Machine-learning estimates, not calculations

- monoclinic HfO₂ (P2₁/c), defect pair of calcium incorporated on the hafnium sublattice and carbon incorporated on the hafnium sublattice (Ca_Hf–C_Hf): surrogate HSE06 binding energy (positive if they attract) (C_Hf(+1) + Ca_Hf(0) → C_Hf–Ca_Hf(+1)) 1.52 eV
- rutile SnO2 (P42/mnm), Fe on Sn's site next to W on Sn's site: ML-estimated HSE06 (remark: shallow levels aren't counted) transition level below conduction band (+2/+1) 0.55 eV
- theta-Al₂O₃, defect pair of a missing aluminum atom and zinc incorporated on the aluminum sublattice (V_Al–Zn_Al): ML-estimated HSE06 binding energy (positive if they attract) (Zn_Al(0) + v_Al(0) → Zn_Al–v_Al(0)) 0.45 eV
- 4H-SiC, defect pair of interstitial sodium and molybdenum incorporated on the silicon sublattice (Naᵢ–Mo_Si): estimated HSE06 (remark: shallow levels aren't counted) transition level above valence band (+3/+2) 0.23 eV
- wurtzite AlN (P6₃mc), defect pair of a nitrogen self-interstitial and a missing aluminum atom (Nᵢ–V_Al): ML-estimated HSE06 binding energy (positive if they attract) (v_Al(0) + N_i(+1) → v_Al–N_i(+1)) 3.82 eV
- m-ZrO₂, defect pair of interstitial chlorine and scandium incorporated on the zirconium sublattice (Clᵢ–Sc_Zr): estimated HSE06 binding energy (positive if they attract) (Sc_Zr(0) + Cl_i(+2) → Sc_Zr–Cl_i(+2)) 0.94 eV
- wurtzite ZnO, defect pair of scandium incorporated on the zinc sublattice and lithium incorporated on the zinc sublattice (Sc_Zn–Li_Zn): ML-estimated HSE06 binding energy (positive if they attract) (Fermi level at the conduction band's bottom) 0.59 eV
- alpha-quartz SiO₂, defect pair of interstitial nitrogen and interstitial copper (Nᵢ–Cuᵢ): ML-HSE06 binding energy (positive if they attract) (Cu_i(+1) + N_i(-1) → Cu_i–N_i(0)) 2.11 eV